crystal & symmetry & theory & highest phonon frequency ω$_{max}$ [1/cm] \\
\hline
RbK2ZrF7 & Cm & ML-DFT (r2SCAN) & 566 \\
Mg2SI2 & P-3c1 & ML-r2SCAN+rVV10 & 353 \\
SrZnCoF6 & P312 & ML-r2SCAN+U & 477 \\
orthorhombic MgGeSe & No. 66 & ML-DFT (r2SCAN) & 318 \\